None of the values below was calculated or measured; each is a machine-learned estimate of what the named method would yield. Some random noise has been added.

Checked the ML-predicted DFT-r2SCAN relaxed separation work for Sn(100) on ZrSiO₄(101) with 10.8 atoms of F per square nanometre trapped beneath the film (remark: not checked against measurements) and got about 1.45 J m⁻².
This section concerns NiAl(110)/N-terminated Ta₂N(1̄21̄1) with B at 6.9 atoms per nm² between film and substrate (remark: not checked against measurements), whose impurity-modified work of separation in ML-predicted DFT-r2SCAN is 3.2 J m⁻².
If ML-predicted r2SCAN+rVV10 is used for the Pt₃Sn(111)/AlF₃(011̄2) interface with N impurities at 4.2e14 cm⁻² (remark: this method failed a lab check: a work of adhesion's change between two substrates), the resulting interfacial work of separation is 0.7 J m⁻².
With ML-predicted r2SCAN+rVV10, the film-substrate work of separation (including relaxation, with the impurity remaining on the surface where it is more stable) for Co(0001) bonded to Y₂O₃(110) with 1/3 ML of F in between (remark: this method failed a lab check: a work of adhesion's change between two substrates) is 1.3 J m⁻².
The ML-predicted r2SCAN+rVV10 result for the relaxed work of separation (cost per unit area of detaching the film, with the impurity on the more favourable face) of an interface holding a sheet density of 5.6e14 Ti atoms per cm² between Ca(001) and ScB₂(101̄1) (remark: this method has passed no lab check, and failed one on pairs that react) is about 1.6 J m⁻².
For the Be(0001)/KBr(110) stack with 6.6e14 H atoms per square centimetre between the layers (remark: this method failed a lab check: a work of adhesion's change between two substrates), the work of separation (relaxed separated slabs minus the joined interface, per unit area, with the impurity on its preferred side) at the ML-predicted r2SCAN+rVV10 level of theory is about 0.2 J m⁻².
[ML-predicted DFT-r2SCAN] The relaxed work of separation (cost per unit area of detaching the film, with the impurity on the more favourable face) for the Pd(111)/BeAl₂O₄(100) interface with 9.7 atoms of Cl per square nanometre (remark: not checked against measurements) is about 0.5 J m⁻².
ML-predicted DFT-r2SCAN puts the relaxed separation work (lower of the values for leaving the impurity on the film or on the substrate) for an interface holding Mg at 1/2 monolayer coverage between Ag(001) and TaSi₂(112̄1) (remark: not checked against measurements) at 1.8 J m⁻².
Using ML-predicted r2SCAN+rVV10, we find that the film-substrate work of separation (including relaxation, with the impurity remaining on the surface where it is more stable) for TiAl(101) in contact with IrO₂(100) across an interface containing 2.8 atoms/nm² of F (remark: this method has passed no lab check, and failed one on pairs that react) is about 4.8 J m⁻².
According to ML-predicted DFT-r2SCAN, the relaxed work of separation (cost per unit area of detaching the film, with the impurity on the more favourable face) for the Mg(0001)/YF₃(010) stack with 5.4 atoms/nm² of S between the layers (remark: not checked against measurements) equals 0.4 J m⁻².
We report the ML-predicted r2SCAN+rVV10 relaxed interfacial work of separation for the Pt(111)/Al₂SiO₅(101) junction incorporating 6.6e14 P atoms per square centimetre (remark: this method failed a lab check: a work of adhesion's change between two substrates) as about 0.6 J m⁻².
